1. Ge5PbBr4 (#87): ML-DFT-r2SCAN bulk modulus 23 GPa